Calculated results with some random noise added

approximate HSE06 run on InGaZnO4 [P2/m], F_O substitutional defect with Sn occupying one Ga site as its nearest neighbour, an ordered alloy finished: thermodynamic +2/0 level above the valence band = 2.99 eV
approximate HSE06 run on quartz-type GeO2, Al on the Ge sublattice and Al on the Ge sublattice on neighbouring sites (remark: the host may rearrange around Al_Ge–Al_Ge(0)) finished: neutral-state association energy = 0.73 eV
approximate HSE06 run on monoclinic HfO2, Ti on the Hf site next to interstitial O finished: binding energy (attraction positive) for Ti_Hf(0) + O_i(+2) → Ti_Hf–O_i(+2) = -0.14 eV
approximate HSE06 run on α-Al2O3, Cl_O substitutional defect and the C-on-O substitution side by side (remark: C_O–Cl_O(+4) may not be converged; the host may rearrange around C_O–Cl_O(+4)) finished: binding energy (positive if they attract) (C_O(+3) + Cl_O(+1) → C_O–Cl_O(+4)) = -0.66 eV
approximate r2SCAN run on TiO2, As interstitial [+5], anatase finished: rate-limiting migration barrier (in all three dimensions) = 2 eV
approximate r2SCAN run on Cu2O, interstitially diffusing H [-1], cuprite (remark: The lowest form's or the saddle's largest moves, in the smaller cell and then in HSE06, add up to over 0.8 Å, so HSE06's value is less sure) finished: long-range migration barrier (in all three dimensions) = 0.24 eV
approximate HSE06 run on C [Fd-3m], Sn migration by the vacancy mechanism, diamond-cubic, on C's site, paired with a vacancy of C, charge -2 (remark: r2SCAN's barrier changed by -0.90 eV from the smaller supercell to the larger, so it may not be converged in the cell's size) finished: activation energy for migration (in all three dimensions) = 9.92 eV
approximate HSE06 run on α-quartz SiO2, Zr_Si substitutional defect paired with one Sn atom in place of a host Si atom at nearest-neighbour distance finished: thermodynamic charge transition level (+1/0) from the valence band = 0.63 eV
approximate HSE06 run on monoclinic ZrO2, hydrogen atom at an interstitial site beside a hydrogen atom at an interstitial site finished: ε(0/-2) − E_V = 4.39 eV
approximate r2SCAN run on LaAlO3 [R-3c], interstitial Mn diffusion, rhombohedral, charge +2, unpaired electrons: 3 finished: migration barrier (in all three dimensions) = 2.72 eV
approximate r2SCAN run on SiGe, ordered as zinc blende (the real alloy is random), Sb atom at an interstitial site carrying total charge -1 finished: rate-limiting migration barrier (within the (1 -1 -1) plane) = 1.13 eV
approximate HSE06 run on c-Si, nearest-neighbour configuration of Zn substituting for Si and the Fe interstitial finished: pair binding energy for a Fermi level at the valence band's top = 0.73 eV
approximate HSE06 run on BN [F-43m], V_N-H_i pair (remark: v_N–H_i(-1) can rearrange into a lower defect; v_N–H_i can rearrange into a lower defect; v_N can rearrange into a lower defect) finished: association energy for v_N(0) + H_i(-1) → v_N–H_i(-1) = 4.28 eV
approximate HSE06 run on bulk 2H-WS2, C_S-C_S complex finished: binding energy (positive if they attract) (C_S(-1) + C_S(0) → C_S–C_S(-1)) = 1.22 eV
approximate r2SCAN run on TiN [Fm-3m], As_N + V_N complex, rock-salt finished: migration barrier (in all three dimensions) = 3.67 eV
approximate HSE06 run on CaF2, 0 state of O(F) diffusing via V(F), fluorite-type finished: activation energy for migration (in all three dimensions) = 1.43 eV
approximate HSE06 run on ZB GaAs, B_Ga substitution paired with a H_i interstitial finished: energy released by the reaction B_Ga(0) + H_i(+1) + e⁻ → B_Ga–H_i(0) = 1.22 eV
approximate HSE06 run on zircon (ZrSiO4), N on O's site next to N on O's site finished: transition level above valence band (0/-2) = 3.7 eV
approximate HSE06 run on SnO [P4/nmm], interstitial Mo diffusion, tetragonal, charge +2, unpaired electrons: 2 (remark: The search reached its limit of time before it had tried every likely hop, so a lower path is likelier than usual) finished: migration barrier (within the (0 0 1) plane) = 1.56 eV
approximate HSE06 run on InP [F-43m], N migration by the vacancy mechanism, zinc-blende, on P's site, paired with a vacancy of P, charge -1 finished: kinetic barrier to long-range diffusion (in all three dimensions) = 1.77 eV
approximate HSE06 run on zinc-blende ZnSe [F-43m], one Li atom in place of a host Zn atom paired with a vacant Zn site at nearest-neighbour distance (remark: Li_Zn–v_Zn can rearrange into a lower defect) finished: binding energy (positive if they attract) (Li_Zn(-1) + v_Zn(0) → Li_Zn–v_Zn(-1)) = 0.25 eV
approximate HSE06 run on 2H-WSe2 [P63/mmc], Cl in place of one Se atom paired with a P_Se substitution finished: binding energy for E_F pinned at mid-gap = 0.59 eV
approximate HSE06 run on rutile SnO2, In on Sn's site next to Zn on Sn's site (remark: the host may rearrange around In_Sn–Zn_Sn(-1)) finished: -1/-2 level, VBM-referenced = 1.51 eV
approximate HSE06 run on 4H-SiC, Ge occupying one Si site immediately neighbouring substitutional Sc on the Si site finished: E(0/-1) − E_VBM = 0.2 eV
approximate HSE06 run on wurtzite GaN, complex of carbon on the gallium site and substitutional carbon on the nitrogen sublattice finished: defect-pair binding energy for C_Ga(+1) + C_N(-1) → C_Ga–C_N(0) = 1.34 eV
approximate r2SCAN run on AlN [P63mc], 0 state of Ge atom at an interstitial site, wurtzite finished: migration energy (within the (0 0 1) plane) = 1.14 eV
approximate HSE06 run on ZnO [P63mc], substitutional F on the O sublattice diffusing with a O vacancy, q = +1, wurtzite finished: diffusion barrier (within the (0 0 1) plane) = 2.26 eV
approximate HSE06 run on Hf0.5Zr0.5O2 in hafnia's polar orthorhombic form, with Hf and Zr in alternate (001) planes, H_i defect paired with Ta on the Hf sublattice at nearest-neighbour distance finished: transition level above valence band (0/-1) = 4.64 eV
approximate HSE06 run on zinc-blende BAs, extra, interstitial hydrogen atom finished: +1/0 thermodynamic level below the CBM = 1.45 eV
approximate HSE06 run on cubic GaP, Zn at a site normally held by Ga in the first coordination shell of a single S atom replacing P finished: binding energy for E_F pinned at mid-gap = 0.88 eV
approximate HSE06 run on orthorhombic Si2N2O, substitutional B on the Si sublattice paired with C substituting for N (remark: B_Si–C_N(+2) has rearranged away from the named sites; the host may rearrange around B_Si–C_N(+2); B_Si–C_N can rearrange into a lower defect) finished: (+2/0) level measured from the valence band maximum = 0.81 eV
approximate HSE06 run on Y3Al5O12 [Ia-3d], Li interstitial carrying total charge +1, garnet finished: migration enthalpy (in all three dimensions) = 0.63 eV